Machine-learning estimates, not calculations

Crystal & Symmetry & System & Method & Remark & Result \\
\hline
sinoite (Si$_2$N$_2$O) & - & pair made of an interstitial Cl atom and an interstitial Na atom (Cl$_{\mathrm{i}}$–Na$_{\mathrm{i}}$) & surrogate HSE06 hybrid DFT & - & pairing energy (Fermi energy at the valence band edge, energy released on pairing) -0.42 eV \\
m-HfO$_2$ & - & pair made of a Be-on-Hf substitution and a Lu-on-Hf substitution (Be$_{\mathrm{Hf}}$–Lu$_{\mathrm{Hf}}$) & surrogate HSE06 hybrid DFT & - & pairing energy (Fermi level at the host's own trapped hole's level, energy released on pairing) 0.96 eV \\
4H-SiC & P63mc & Ga on Si's site next to Te on C's site & surrogate HSE06 hybrid DFT & - & pairing energy ((Ga$_{\mathrm{Si}}$–Te$_{\mathrm{C}}$)$^{•}$ formed from Ga$_{\mathrm{Si}}$′ + Te$_{\mathrm{C}}^{••}$, energy released on pairing) 1.33 eV \\
InGaZnO$_4$ & P2/m & pair made of a Cd-on-Ga substitution and antisite Zn on the Ga sublattice (Cd$_{\mathrm{Ga}}$–Zn$_{\mathrm{Ga}}$), an ordered alloy & ML-predicted HSE06 hybrid DFT & shallow levels aren't counted & (0/1−) acceptor level below the conduction band 2.3 eV \\
monoclinic ZrO$_2$ & - & pair made of a Ca-on-Zr substitution and a native O interstitial (Ca$_{\mathrm{Zr}}$–O$_{\mathrm{i}}$) & ML-estimated HSE06 hybrid DFT & shallow levels aren't counted & (1+/0) donor level above the valence band 0.84 eV \\
ZnO & - & pair made of a Sr-on-Zn substitution and an interstitial Li atom (Sr$_{\mathrm{Zn}}$–Li$_{\mathrm{i}}$) & estimated HSE06 hybrid DFT & - & pairing energy (Fermi energy at mid-gap, energy released on pairing) 0.09 eV \\
diamond cubic Si & Fd-3m & Br on Si's site next to interstitial O & ML-predicted HSE06 hybrid DFT & - & pairing energy (Fermi energy at the conduction band edge, energy released on pairing) 0.44 eV \\
beta-Si$_3$N$_4$ & - & pair made of a Mg-on-Si substitution and a Na-on-Si substitution (Mg$_{\mathrm{Si}}$–Na$_{\mathrm{Si}}$) & ML-predicted HSE06 hybrid DFT & shallow levels aren't counted & (2−/3−) triple acceptor level above the valence band 2.3 eV \\
alpha-quartz SiO$_2$ & P3$_2$21 & pair made of a Cd-on-Si substitution and an interstitial Cr atom (Cd$_{\mathrm{Si}}$–Cr$_{\mathrm{i}}$) & ML-predicted HSE06 hybrid DFT & - & pairing energy ((Cd$_{\mathrm{Si}}$–Cr$_{\mathrm{i}}$)′′ formed from Cd$_{\mathrm{Si}}$′′ + Cr$_{\mathrm{i}}^{×}$, energy released on pairing) 0.79 eV \\
HfZrO4 & Pc & S on O's site next to a vacancy of O, an ordered alloy & ML-HSE06 hybrid DFT & - & pairing energy ((S$_{\mathrm{O}}$–V$_{\mathrm{O}}$)′′′′ formed from S$_{\mathrm{O}}$′′ + V$_{\mathrm{O}}$′′, energy released on pairing) 0.6 eV \\
GaN & - & pair made of a Fe-on-Ga substitution and an Y-on-Ga substitution (Fe$_{\mathrm{Ga}}$–Y$_{\mathrm{Ga}}$) & estimated HSE06 hybrid DFT & - & pairing energy ((Fe$_{\mathrm{Ga}}$–Y$_{\mathrm{Ga}}$)′ formed from Fe$_{\mathrm{Ga}}$′ + Y$_{\mathrm{Ga}}^{×}$, energy released on pairing) 0.13 eV \\
sapphire (Al$_2$O$_3$) & - & pair made of a Ca-on-Al substitution and an interstitial Be atom (Ca$_{\mathrm{Al}}$–Be$_{\mathrm{i}}$) & ML-predicted HSE06 hybrid DFT & - & pairing energy (neutral pair from neutral constituents, energy released on pairing) 5 eV \\
rutile TiO$_2$ & P4$_2$/mnm & pair made of a Ga-on-Ti substitution and an interstitial vanadium atom & estimated HSE06 hybrid DFT & - & pairing energy (Fermi level at the host's own trapped hole's level, energy released on pairing) 0.38 eV \\
bixbyite In2O3 & Ia-3 & O on In's site next to Y on In's site & surrogate HSE06 hybrid DFT & - & pairing energy ((O$_{\mathrm{In}}$–Y$_{\mathrm{In}}$)$^{••}$ formed from O$_{\mathrm{In}}^{••}$ + Y$_{\mathrm{In}}^{×}$, energy released on pairing) 0.55 eV \\
rutile GeO$_2$ & - & pair made of a Na-on-Ge substitution and a Ta-on-Ge substitution (Na$_{\mathrm{Ge}}$–Ta$_{\mathrm{Ge}}$) & ML-HSE06 hybrid DFT & - & pairing energy (neutral pair from neutral constituents, energy released on pairing) 3.9 eV \\
BeO & P63mc & C migration by the interstitial mechanism, wurtzite, charge +2 & ML-estimated HSE06 hybrid DFT & - & migration barrier 1.88 eV \\
WS$_2$ & P6$_3$/mmc & Zr interstitial migration, bulk 2H, doubly positive & ML-HSE06 hybrid DFT & - & migration barrier 1.64 eV \\
cubic Sc2O3 & Ia-3 & Mo on Sc's site next to Na on Sc's site & ML-estimated HSE06 hybrid DFT & shallow levels aren't counted & (1+/0) donor level above the valence band 2.27 eV \\
CaF$_2$ & Fm$\bar{3}$m & As–vacancy pair moving on the F sublattice, fluorite-type, singly negative & ML-estimated HSE06 hybrid DFT & - & migration barrier 2.37 eV \\
InGaAs2 & P-4m2 & W migration by the interstitial mechanism, ordered zinc-blende, charge +2 & estimated r2SCAN meta-GGA & - & migration barrier 0.91 eV \\
β-Ga$_2$O$_3$ & - & pair made of a P-on-Ga substitution and an interstitial Li atom (P$_{\mathrm{Ga}}$–Li$_{\mathrm{i}}$) & ML-estimated HSE06 hybrid DFT & - & pairing energy ((P$_{\mathrm{Ga}}$–Li$_{\mathrm{i}}$)$^{•}$ formed from P$_{\mathrm{Ga}}^{×}$ + Li$_{\mathrm{i}}^{•}$, energy released on pairing) 0.38 eV \\
C & Fd$\bar{3}$m & Mn interstitial migration, diamond-cubic, triply positive & ML-estimated r2SCAN meta-GGA & - & migration barrier 2.25 eV \\
ZrSiO4 & I41/amd & Cd on Zr's site next to Y on Zr's site & ML-estimated HSE06 hybrid DFT & - & pairing energy ((Cd$_{\mathrm{Zr}}$–Y$_{\mathrm{Zr}}$)′′ formed from Cd$_{\mathrm{Zr}}$′ + Y$_{\mathrm{Zr}}$′, energy released on pairing) -0.15 eV \\
tetragonal SrTiO$_3$ & - & pair made of a Si-on-Ti substitution and an interstitial vanadium atom & ML-estimated HSE06 hybrid DFT & shallow levels aren't counted & (2+/1+) double donor level above the valence band 2.71 eV \\